Within ML-r²SCAN, Pt<sub>3</sub>In on top of a-Al<sub>2</sub>O<sub>3</sub>, interfacial oxygen 7 nm⁻² (remark: a learned potential made the glass; this method failed a lab check) is found to have an effective metal work function of 6.2 eV.
Nb(110) on MgB-ended MgB2(10−14) (aluminium diboride structure) was studied in ML-r²SCAN+rVV10 (remark: this method failed a lab check), where its separation work equals 3.3 J m⁻².
amorphous Ni30Fe37B22Si11 was studied in ML-r²SCAN (remark: a learned potential made the glass), where its formation energy per atom equals -0.1 eV atom⁻¹.
the LiCoO2 (10-14)/Y2MoO6 (100) heterointerface was studied in ML-r²SCAN+rVV10 with HSE06 band edges, where its hole barrier from LiCoO<sub>2</sub> into Y<sub>2</sub>MoO<sub>6</sub> equals 0.5 eV.